Surrogate-model predictions

Task: estimate the surrogate r2SCAN+rVV10 result for YNi2(100) [Fd-3m] deposited on BaSe3(001) [P-42_1m] (remark: this method failed a lab check: work of separation).
Answer: separation work 3.71 J/m²

Task: estimate the surrogate r2SCAN+rVV10 result for CdSe(0001)A [P6_3mc] deposited on CdS(111)A [F-43m].
Answer: separation work 1.13 J/m²

Q: What does surrogate r2SCAN+rVV10 give for Rh(111) [Fm-3m] deposited on Ti3AlN(110) [Pm-3m]?
A: The separation work is 5.72 J/m².

Q: What does surrogate r2SCAN+rVV10 give for Co2B(110) [I4/mcm] deposited on CuAu(110) [P4/mmm]?
A: The separation work is 3.54 J/m².

Q: What does surrogate r2SCAN+rVV10 give for P-3m1 Co2AlSi2(0001) on Pnnm RuSb2(010) (remark: this method failed a lab check: work of separation)?
A: The separation work is 1.74 J/m².

Q: What does surrogate r2SCAN+rVV10 give for I-4 ZnAl2Te4(100) on Ima2 Ba2In2O5(100)?
A: The separation work is 1.54 J/m².

Q: What does surrogate r2SCAN+rVV10 give for SrAs(10-10) [P-62m] deposited on ZnRh2O4(110) [Fd-3m]?
A: The separation work is 3.39 J/m².

Q: What does surrogate r2SCAN+rVV10 give for Ni2Si(100) [Pnma] deposited on Na2O(111) [Fm-3m] (remark: this method failed a lab check: work of separation)?
A: The separation work is 1.7 J/m².

Task: estimate the surrogate r2SCAN+rVV10 result for ErMg(110) [Pm-3m] deposited on BaWO4(112) [I4_1/a] (remark: this method failed a lab check: work of separation).
Answer: separation work 1.39 J/m²

Task: estimate the surrogate r2SCAN+rVV10 result for Ti2O(0001) [P-3m1] deposited on TiCoSb(110) [F-43m] (remark: this method failed a lab check: work of separation).
Answer: separation work 3.82 J/m²

Q: What does surrogate r2SCAN+rVV10 give for ThOSe(001) [P4/nmm] deposited on Cu2HgSiTe4(001) [I-42m]?
A: The separation work is 0.32 J/m².

Task: estimate the surrogate r2SCAN+rVV10 result for Be(0001) on Zr-ended Zr2SnC(0001) (211 MAX structure) (remark: this method has passed no lab check, and failed one on pairs that react).
Answer: ideal work of separation (W_sep) 3.84 J/m²

Q: What does surrogate r2SCAN+rVV10 give for P4/mmm NbIr(100) on I41/amd YSi2(001)?
A: The separation work is 4.67 J/m².

Q: What does surrogate r2SCAN+rVV10 give for Sb2Te(0001) [P-3m1] deposited on Cu3Al(100) [Pmmn]?
A: The separation work is 1.16 J/m².

Q: What does surrogate r2SCAN+rVV10 give for FeBO3(0001) [R-3c] deposited on InBO3(10-14) [R-3c]?
A: The separation work is 0.74 J/m².

Task: estimate the surrogate r2SCAN+rVV10 result for ZnAl2O4(001) covered by Mg(0001) (remark: this method failed a lab check: a work of adhesion's change between two substrates).
Answer: ideal work of separation (W_sep) 1.01 J/m²